Estimates, from a fitted model

Columns: ML-estimated thermal conductivity [W/(m K)]; ML-estimated formation energy [eV/at.]; ML-estimated melting point [K]; ML-estimated Debye temperature [K]
Pb2F2S1.75Se0.25O9 | 2.12 -1.4 800 263
KAg5Te3 | 0.210 -0.33 1000 137
SrGa₄Se₇ | 0.70 -1.0 1300 226
MnCu₂Ge | 23.5 -0.07 1100 261
ZnIr₁.₈P₀.₂S₄ | 5.4 -0.59 1600 291
CrO6Sc3 | 6.4 -3.5 2600 668
AgScS₂ | 1.37 -1.4 1500 264
As₀.₁₁P₀.₈₉ | 10.3 -0.04 880 303
Ho₆FeP₂ | 1.62 -0.8 1700 251
Zr₀.₆₆Ti₀.₃₄CoSb (F-43m, no. 216) | 12.3 -0.74 1800 395
OsBr4 | 1.41 -0.31 500 121
BaAl₂SiS₆ | 1.08 -1.5 1400 310
Cd₂Sn₀.₃C₀.₇ | 5.4 0.41 860 232
Dy₃SbO₇ | 1.73 -3.3 2300 456
LiZnF₃ | 3.65 -2.9 1000 464
Ag₃AlTe₄ | 8.2 -0.23 920 136